Surrogate-model predictions

We ran ML-estimated r²SCAN+rVV10 on a Mo₂N(001)/tetragonal YSi₂(001) stack and found that its ideal work of separation (W_sep) is 3.04 J m-2.